ML estimates for known or invented materials (not simulated directly)

[ML-DFT (r2SCAN)] Ca5Mg10Cd2 in Cmce: E_coh (SOC) = 1.88 eV per atom
[ML-DFT (r2SCAN)] Ba4AuBi3 in No. 194: E_coh (SOC) = 3.19 eV per atom